Surrogate-model predictions

Crystal	Symmetry	Case	Theory	Remark	Result
4H-SiC	P63mc	Nb on Si's site next to S on C's site	ML-predicted HSE	-	association energy for neutral defects (positive = bound) 1.93 eV
HfO₂ (hafnium oxide)	P2₁/c, No. 14	silver interstitial migration, monoclinic, q=0	surrogate r²SCAN	-	migration barrier 2.11 eV
2H-AlN	-	Zn_Al-C_N pair	ML-estimated HSE	shallow levels aren't counted	transition level ε(+4/+3) measured from the VBM 0.85 eV
α-Al₂O₃	-	Y_Al-B_Al pair	estimated HSE	-	association energy for neutral defects (positive = bound) 0.43 eV
bixbyite In₂O₃	Ia3̄, No. 206	Cuᵢ-Cu_In pair	ML-predicted HSE	-	association energy for neutral defects (positive = bound) 3.47 eV
diamond cubic Si	-	Crᵢ-Se_Si pair	surrogate HSE	shallow levels aren't counted	transition level ε(+1/0) measured from the VBM 1.03 eV
wurtzite GaN	-	Y_Ga-W_Ga pair	ML-estimated HSE	-	association energy for (W_Ga-Y_Ga)⁺³ from W_Ga⁺³ + Y_Ga⁰ (positive = bound) 0.12 eV